Estimates for ideal, clean interfaces

| crystal | theory | remark | ideal work of separation [J/m²] |
|---|---|---|---|
| Fddd TiGe2(111) on P63/mmc Cr2AlC(0001) | estimated r2SCAN+rVV10 | - | 3.82 |
| P-62m Pd2Si(10-10) on P42/mnm MnF2(110) | estimated r2SCAN+rVV10 | this method failed a lab check: work of separation | 0.86 |
| P-3m1 PtSe2(0001) on 6H SiC(0001)A | estimated r2SCAN+rVV10 | this method failed a lab check: work of separation | 0.91 |
| RuB2(110) (Pmmn)/Ni3Se2(10-11) (R32) | estimated r2SCAN+rVV10 | - | 1.88 |
| AuSn4(110) (Ccce)/Nb(100) (Im-3m) | estimated r2SCAN+rVV10 | - | 3.28 |
| LaTe(100) (Fm-3m)/Ca3PN(110) (Pm-3m) | estimated r2SCAN+rVV10 | this method failed a lab check: work of separation | 0.53 |
| HfGe2(010) (Cmcm)/Pt2Si3(10-10) (P63/mmc) | estimated r2SCAN+rVV10 | - | 2.39 |
| GdScO3(100) (Pnma)/ZnGeP2(110) (I-42d) | estimated r2SCAN+rVV10 | - | 1.28 |
| Ag(110) (Fm-3m)/ScPd3(111) (Pm-3m) | estimated r2SCAN+rVV10 | - | 2.45 |
| Dy(10-11) (P63/mmc)/Re(0001) (P63/mmc) | estimated r2SCAN+rVV10 | - | 3.82 |
| ScSb(100) (Fm-3m)/BaB2Se6(001) (Cmce) | estimated r2SCAN+rVV10 | this method failed a lab check: work of separation | 0.28 |
| TiSi2(010) (Cmcm)/Ni2Si(001) (Pnma) | estimated r2SCAN+rVV10 | - | 3.68 |
| VN(100) (Fm-3m)/Cr3C(001) (Pnma) | estimated r2SCAN+rVV10 | - | 4.02 |
| Ag(110) (Fm-3m)/NaScO2(10-11) (R-3m) | estimated r2SCAN+rVV10 | this method failed a lab check: work of separation | 0.82 |
| P63/mmc PdTe(0001) on P42/nmc ZrO2(100) | estimated r2SCAN+rVV10 | this method failed a lab check: work of separation | 1.06 |
| Ag(110) (Fm-3m)/HgCdO2(11-1) (C2/m) | estimated r2SCAN+rVV10 | this method failed a lab check: work of separation | 1.2 |
| NdTe(100) (Fm-3m)/NbAs(001) (I41md) | estimated r2SCAN+rVV10 | - | 2.17 |
| Y2BiO2(001) (I4/mmm)/PtSn(10-10) (P63/mmc) | estimated r2SCAN+rVV10 | - | 2.1 |
| RbErO2(0001) (R-3m)/K2PtCl6(111) (Fm-3m) | estimated r2SCAN+rVV10 | - | 0.47 |
| Ta(110) (Im-3m)/TaS2(0001) (P63/mmc) | estimated r2SCAN+rVV10 | - | 2.99 |
| RhSi(111) (P213)/MoP(10-11) (P-6m2) | estimated r2SCAN+rVV10 | - | 3.5 |
| HfH2(101) (I4/mmm)/YPd3(111) (Pm-3m) | estimated r2SCAN+rVV10 | - | 2.73 |
| KNbO3(100) (Amm2)/BaHCl(001) (P4/nmm) | estimated r2SCAN+rVV10 | - | 0.18 |
| PtCoO2(0001) (R-3m)/ErAs(100) (Fm-3m) | estimated r2SCAN+rVV10 | - | 3.88 |
| Co2Si(100) (Pnma)/HfO2(001) (P42/nmc) | estimated r2SCAN+rVV10 | this method failed a lab check: work of separation | 2.02 |
| Nb4O5(101) (P42/nmc)/AuZn(110) (Pm-3m) | estimated r2SCAN+rVV10 | - | 1.71 |
| NdGa2(10-12) (P6/mmm)/Hf2Ge(101) (I4/mcm) | estimated r2SCAN+rVV10 | - | 2.53 |
| Cd(0001)/Sc-terminated ScB2(11−21) (aluminium diboride structure) interface | estimated r2SCAN+rVV10 | this method has passed no lab check, and failed one on pairs that react | 1.55 |
| TiAl3(101) (I4/mmm)/ZnF2(100) (P42/mnm) | estimated r2SCAN+rVV10 | this method failed a lab check: work of separation | 2.17 |
| HfO2(010) (Pbca)/B(01-12) (R-3m) | estimated r2SCAN+rVV10 | - | 3.64 |
| Cu(001)/Mo-terminated SrMoO3(001) (cubic perovskite structure) interface | estimated r2SCAN+rVV10 | this method has passed no lab check, and failed one on pairs that react | 1.7 |
| Fm-3m TiN(100) on P6/mmm CoSn(20-21) | estimated r2SCAN+rVV10 | - | 1.5 |